These calculated values have been blurred a little, so none is exact.

We report the approximate r2SCAN with HSE06 band edges hole barrier for a NbH2/AlN(10-10) Schottky contact (remark: this method failed its lab check) as about 3.02 eV.
Question: For cubic Ni(111) on an orthorhombic AlInN2(010) [wurtzite (10-10)] substrate (remark: this method failed a lab check: a barrier's change between two metals on one substrate), what is the hole barrier in approximate r2SCAN+rVV10 with HSE06 band edges? Answer: about 1.56 eV.
System: P63/mmc Tc(0001) on R3m GeTe(11-20) (remark: this method failed a lab check: a barrier's change between two metals on one substrate); functional: approximate r2SCAN+rVV10 with HSE06 band edges; hole barrier: about 0.31 eV.
Here the hole barrier for C2/m CoGe(100) on P-3m1 HfSe2(0001) (remark: this method failed a lab check: a barrier's change between two metals on one substrate) is given by approximate r2SCAN+rVV10 with HSE06 band edges as about 0.96 eV.
Note on an Al/InGaP2(110) Schottky contact (remark: this method failed a lab check: a barrier's change between two contacts on one III–V crystal; this method failed a lab check: a barrier's change between two nitrides or other such compounds on Si or Ge): hole barrier with approximate r2SCAN with HSE06 band edges is about 0.70 eV.
Method: approximate r2SCAN with HSE06 band edges; property: hole barrier; structure: MoIr3 on SiGe(001) (remark: this method failed its lab check); value: about 0.25 eV.
We report the approximate r2SCAN+rVV10 with HSE06 band edges hole barrier for cubic HfIr3(100) on a monoclinic Y2S3(10-1) substrate (remark: this method failed a lab check: a barrier's change between two metals on one substrate) as 2.3 eV.
The approximate r2SCAN+rVV10 with HSE06 band edges data give the hole barrier for single-layer PtTe2/RuO2(110) (remark: this method failed a lab check: a barrier's change between two contacts, against spectra) as 0.14 eV.
The approximate r2SCAN+rVV10 with HSE06 band edges value of the hole barrier for P63/mmc Ti3SiC2(0001) on P-4m2 AlInP2(112) [zincblende (110)] (remark: this method failed a lab check: a barrier's change between two metals on one substrate) is 0.98 eV.
For Fm-3m Co2FeAl(111) on R-3m RbDyO2(0001) (remark: this method failed a lab check: a barrier's change between two metals on one substrate; 4f levels left out), approximate r2SCAN+rVV10 with HSE06 band edges gives the hole barrier as 0.33 eV.
